Estimated by a model fitted to DFT

[surrogate r²SCAN+rVV10] F-43m GaAs(100) on P-43m Cu3TaSe4(100): W_sep = 0.9 J m-2
[surrogate r²SCAN+rVV10] Im-3m Mo(100) on C2/m Ga4GeO8(001) (remark: this method failed a lab check: work of separation): W_sep = 2.9 J m-2